{"formula": "hexagonal Al2GaHg2IrPt2", "sg": "P6_3/mmc, hexagonal", "xc": "ML-r2SCAN meta-GGA", "R at the reflectance dip [%]": 47.1}